Surrogate-model predictions

Task: estimate the ML-HSE06 result for As on the O sublattice directly beside the Te_O substitutional defect in hexagonal La2O3 [P-3m1] (remark: shallow levels aren't counted).
Answer: energy of the +1/-1 transition above the valence band top 2.94 eV

Q: What does ML-estimated HSE give for Co at an interstitial site adjacent to substitutional vanadium in diamond-cubic Ge (remark: shallow levels aren't counted)?
A: The (2+/0) thermodynamic transition level above the valence band edge is 0.06 eV.

Q: What does ML-estimated HSE06 give for a nearest-neighbor pair of O at a N site and substitutional Ba on the Ga sublattice in wurtzite GaN?
A: The Fermi-level-dependent binding energy at the conduction band's bottom is 1.37 eV.

Q: What does surrogate HSE06 give for Cd on Hf's site next to N on O's site in polar orthorhombic HfO2?
A: The binding energy with the Fermi level at mid-gap is -0.4 eV.

Q: What does estimated HSE06 give for a N atom occupying an O site next to an O atom at an interstitial site in α-quartz SiO2 (remark: shallow levels aren't counted)?
A: The +2/+1 ionization level above the VBM is 0.43 eV.

Task: estimate the surrogate r2SCAN result for vacancy-mediated Ba diffusion in GeO2 [P42/mnm] (rutile, on Ge's site, paired with a vacancy of Ge, charge -6).
Answer: rate-limiting migration barrier 2.69 eV

Q: What does estimated r2SCAN give for H_i with charge -1 in wurtzite ZnO?
A: The migration enthalpy is 1.17 eV.

Task: estimate the surrogate HSE06 result for an I_F substitution next to a fluorine interstitial in fluorite CaF2 (remark: shallow levels aren't counted).
Answer: transition level above valence band (+2/+1) 1.65 eV